# Properties predicted by machine learning for possibly hypothetical materials (not first-principles results)

## Ca<sub>2</sub>P<sub>2</sub>Se<sub>6</sub> in P2<sub>1</sub>/c, V<sub>Se</sub> defect
ML-HSE results
remark: further charges may be stable
transition level above valence band (+1/0): 0.34 eV

## Ca<sub>2</sub>Pt<sub>4</sub>ZnGe<sub>3</sub> in P-4m2
ML-r²SCAN results
plasma frequency: 4.58 eV